ML-r2SCAN+rVV10 gives a SnSe (010) (Cmcm)/cubic BaTe (100) junction, lattice match 2 (remark: this method failed a lab check) an interfacial work of separation of 0.40 J/m2.